Approximate values: calculated results with some random noise added.

Modelling Hf on Si's site next to interstitial F in α-quartz SiO2 (P3221) (remark: the host may rearrange around Hf_Si–F_i(0); Hf_Si–F_i can rearrange into a lower defect; F_i can rearrange into a lower defect) with approximate HSE06, one finds that the binding energy (positive if they attract) (between neutral defects) is about 0.50 eV.
The approximate HSE06 value of the binding energy (positive if they attract) (between neutral defects) for Cr at an interstitial site neighboring substitutional Ge in diamond cubic silicon (No. 227) is -0.31 eV.
In the case of F at an interstitial site neighboring a substitutional Li impurity at the Zn site in monoclinic IGZO (InGaZnO4) (No. 10, chemically ordered alloy) (remark: Li_Zn–F_i(0) can rearrange into a lower defect; Li_Zn–F_i can rearrange into a lower defect; F_i can rearrange into a lower defect), the binding energy (positive if they attract) (between neutral defects) from approximate HSE06 is 1.16 eV.
Density functional theory with approximate HSE06 puts the binding energy (positive if they attract) (between neutral defects) for Y on Ca's site next to a vacancy of F in CaF2 (Fm-3m) at about 1.8 eV.
Applied to a vacancy on the Y sublattice neighboring a substitutional Al impurity at the Y site in cubic yttrium oxide (remark: the host may rearrange around Al_Y–v_Y(0)), approximate HSE06 gives the binding energy (positive if they attract) (between neutral defects) as 1.0 eV.
Approximate HSE06 predicts the binding energy (positive if they attract) (between neutral defects) for a substitutional O impurity at the N site neighboring a substitutional Al impurity at the Si site in beta-silicon nitride (remark: the host may rearrange around O_N(0)) to be 4.4 eV.
Here the binding energy (positive if they attract) (between neutral defects) for a substitutional Ta impurity at the Hf site neighboring a substitutional C impurity at the O site in baddeleyite-type hafnium oxide is given by approximate HSE06 as 2.6 eV.
The approximate HSE06 result for the binding energy (positive if they attract) (between neutral defects) of Al on Zn's site next to interstitial F in InGaZnO4 (P2/m, an ordered alloy) (remark: F_i can rearrange into a lower defect) is 2.72 eV.
[approximate HSE06] The binding energy (positive if they attract) (between neutral defects) for a substitutional Ti impurity at the Al site neighboring a substitutional La impurity at the Al site in sapphire (alumina) is -0.01 eV.
